Estimates for ideal, clean interfaces

* film of rhombohedral Ba₂PCl(101̄4) on tetragonal MgTa₂O₆(100): ML-estimated r2SCAN+rVV10 W_sep 1.18 J/m²
* Pa-3 CuS2(100) on Fm-3m TiN(100): ML-estimated r2SCAN+rVV10 W_sep 1.39 J/m²
* Pm-3m LaCd(110) on P63/mmc ZrNi3(10-10): ML-estimated r2SCAN+rVV10 W_sep 3.2 J/m²
* film of cubic CsHgF₃(100) on cubic TbN(100): ML-estimated r2SCAN+rVV10 W_sep 2.46 J/m²